Machine-learning estimates, not calculations

wurtzite GaN (space group P63mc), Ba on Ga's site next to Br on N's site by ML-estimated HSE06 (remark: shallow levels aren't counted) → transition level above valence band (+2/+1) 0.34 eV
theta-Al2O3, missing oxygen atom next to oxygen-site sulfur by ML-predicted HSE06 (remark: shallow levels aren't counted) → transition level above valence band (+2/0) 3.5 eV
3C-SiC (space group F-43m), silicon-site phosphorus next to carbon-site germanium by ML-estimated HSE06 → binding energy (positive if they attract) (Ge_C(0) + P_Si(+1) → Ge_C–P_Si(+1)) 0.44 eV
Si, interstitial hydrogen next to interstitial chromium by surrogate HSE06 → binding energy (positive if they attract) (Fermi level at the conduction band's bottom) 1.61 eV
2H-MoS2 (space group P63/mmc), Ba on Mo's site next to Cl on S's site by surrogate HSE06 (remark: shallow levels aren't counted) → transition level above valence band (+1/0) 0.14 eV
C (space group Fd-3m), substitutional tellurium atom next to a substitutional nitrogen atom by estimated HSE06 → binding energy (positive if they attract) (N_C(+1) + Te_C(+2) → N_C–Te_C(+3)) -1.69 eV
rutile TiO2 (space group P42/mnm), oxygen-site carbon next to titanium-site silver by ML-predicted HSE06 (remark: shallow levels aren't counted) → transition level above valence band (-3/-4) 2.96 eV
cubic BAs (space group F-43m), interstitial lithium next to boron-site tungsten by ML-predicted HSE06 (remark: shallow levels aren't counted) → transition level above valence band (0/-1) 1.79 eV
MgO (space group Fm-3m), Mn migration by the interstitial mechanism, rock-salt, charge 0 by estimated HSE06 → migration barrier 0.29 eV
HfO2 (space group Pca21), oxygen-site phosphorus next to hafnium-site lanthanum by estimated HSE06 (remark: shallow levels aren't counted) → transition level below conduction band (+2/0) 3.49 eV
β-Ga2O3, interstitial carbon next to gallium-site tungsten by ML-predicted HSE06 → binding energy (positive if they attract) (Fermi level at the host's own trapped hole's level) -3.02 eV
GaAs, gallium-site zirconium next to gallium-site beryllium by estimated HSE06 → binding energy (positive if they attract) (Fermi level at the valence band's top) 0.31 eV